Surrogate-model predictions

* monoclinic HfO2 [P21/c], complex of substitutional beryllium on the hafnium sublattice and tungsten on the hafnium site: ML-HSE06 (remark: shallow levels aren't counted) -2/-3 level relative to the VBM 5.31 eV